# Neural-network predictions for real and hypothetical materials (not calculations)

* CaBa4O5 in R-3m, no. 166: ML-r2SCAN+rVV10 C33 137 GPa
* AlLiSiO4 in I-4, no. 82: ML-DFT (r2SCAN) maximum piezoelectric energy-harvesting figure of merit (FOM) 2.53 GPa